Properties predicted by machine learning for materials that may not exist (not simulated directly)

compound & space group & functional & result \\
\hline
SnYPt2Zn2 & P-3m1 & ML-r2SCAN meta-GGA & reflectance (633 nm) 64 % \\
Tl4HfS4 & R-3 & ML-r2SCAN+rVV10 & formation energy with spin-orbit coupling -0.9 eV/atom \\
Ca$_7$Ti(BO$_3$)$_6$ & R-3, #148 & ML-r2SCAN meta-GGA & longitudinal sound speed 7.0 km/s \\
TaHfGe$_2$O$_8$ & I-4m2, #119 & ML-r2SCAN meta-GGA & mean sound speed 3.8 km/s \\
Sn$_2$PtCu$_3$ & Pmm2, #25 & ML-r2SCAN meta-GGA & absorption of a small sphere in water (700 to 1350 nm) 3.3 μm²/μm³ \\
In2Ir2Zn & C2/c & ML-r2SCAN meta-GGA & interband ε2 (3 eV) 12 \\
Sr$_2$AgGe & P2$_1$/m, #11 & ML-r2SCAN meta-GGA & density 4.8 g/cm³ \\
KNiPb$_4$ & I4/mcm, #140 & ML-r2SCAN meta-GGA & cohesive energy with spin-orbit coupling 2.3 eV/atom \\